None of the values below was calculated or measured; each is a machine-learned estimate of what the named method would yield. Some random noise has been added.

Surrogate r2SCAN+rVV10 puts the work of separation after relaxation for W(110) on N-ended tungsten carbide-type TaN(10-12) with an amount of P equivalent to 3/4 ML between them (remark: this method has passed no lab check, and failed one on pairs that react) at 1.85 J/m².
If you need the interfacial work of separation for HfO2(001) (tetragonal zirconia structure) coated with Mo(110), with O at 1/3 monolayer coverage at the boundary (remark: not checked against measurements), surrogate r2SCAN gives 1.8 J/m2.
Within the surrogate r2SCAN approximation, the relaxed adhesion energy (work per area to split the interface, minimized over which surface keeps the impurity) for Ca(111) on Ti-ended 211 MAX-type Ti2AlC(0001) with 9.3e14 atoms/cm² of B where the two meet (remark: not checked against measurements) takes the value 2.6 J/m².
Modelling the Pt(001)/zircon-type HfSiO4(100) interface with 13.6 B atoms per square nanometre (remark: not checked against measurements) with surrogate r2SCAN, one finds that the relaxed work of separation is 0.9 J/m2.
Next is the interface between Pt(111) and RuO2(100) (rutile structure) containing Al at 0.80 monolayer coverage (remark: not checked against measurements), where surrogate r2SCAN puts the relaxed separation energy per unit area at about 3.3 J/m².
System: a layer of Cu(111) on a substrate of rutile-type IrO2(101) with Cl at an areal density of 8.2 nm^-2 sandwiched between them (remark: not checked against measurements); functional: surrogate r2SCAN; work of separation (relaxed separated slabs minus the joined interface, per unit area, with the impurity on its preferred side): about 0.5 J/m².
The short answer is that the surrogate r2SCAN+rVV10 work of separation (relaxed separated slabs minus the joined interface, per unit area, with the impurity on its preferred side) for an interface holding Al at an areal density of 2.7 nm^-2 between TiAl(101) and HfO2(110) (polar orthorhombic hafnia structure) (remark: this method failed a lab check: a work of adhesion's change between two substrates) is 1.7 J/m2.
Within surrogate r2SCAN+rVV10, the separation energy per unit area (after relaxation, impurity kept on the side that minimizes the energy) for Au(001)/rutile-type IrO2(100) with Al at 0.80 monolayer coverage between film and substrate (remark: this method has passed no lab check, and failed one on pairs that react) comes to 2.9 J/m².
The surrogate r2SCAN prediction for the relaxed adhesion energy (work per area to split the interface, minimized over which surface keeps the impurity) of an overlayer of Pt3Sn(111) on Pd-ended PdCoO2(0001) (delafossite structure) with C impurities at 6.7e14 cm⁻² at the buried interface (remark: not checked against measurements) is 2.8 J/m².
In this work, the impurity-modified work of separation for the interface between Pb(111) and Al-ended Ti2AlC(0001) (211 MAX structure) containing 12.4 atoms/nm² of S (remark: this method has passed no lab check, and failed one on pairs that react) at the surrogate r2SCAN+rVV10 level is about 0.7 J/m².
The surrogate r2SCAN+rVV10 functional places the relaxed work of separation for Ta(110) on MoN(10-10) (δ-MoN structure) with 9.3 atoms/nm² of S where the two meet (remark: this method has passed no lab check, and failed one on pairs that react) at 1.0 J/m².
We report the surrogate r2SCAN relaxed work of adhesion for Ag(111) bonded to Ta-ended ε-TaN-type TaN(0001) with 8.6 atoms of B per square nanometre in between (remark: not checked against measurements) as about 2.0 J/m².
Here the work of separation after relaxation for the interface between Co(0001) and Ta2O5(100) (B-type pentoxide structure) containing 3.7e14 atoms/cm² of Cl (remark: not checked against measurements) is given by surrogate r2SCAN as 0.2 J/m2.
With surrogate r2SCAN, the relaxed work of separation for K(110)/B-ended Ta2B(001) (CuAl2 structure) with B impurities at 6.7e14 cm⁻² between film and substrate (remark: not checked against measurements) is 1.4 J/m².
The predicted relaxed interfacial work of separation for the Co(0001)-on-PtCoO2(01-12) (delafossite structure) interface carrying 7.2e14 atoms/cm² of N (remark: this method has passed no lab check, and failed one on pairs that react), using surrogate r2SCAN+rVV10, is 1.6 J/m2.
In this work, the relaxed interfacial work of separation for LaOCl(001) (matlockite structure) covered first with C at 9.5 atoms per nm² and then with Mo(110) (remark: this method failed a lab check: a work of adhesion's change between two substrates) at the surrogate r2SCAN+rVV10 level is 0.3 J/m2.
The value we adopt for the surrogate r2SCAN impurity-modified work of separation of an interface holding 8.7e14 atoms/cm² of F between Pt(001) and SrF2(111) (fluorite structure) (remark: not checked against measurements) is 0.3 J/m2.
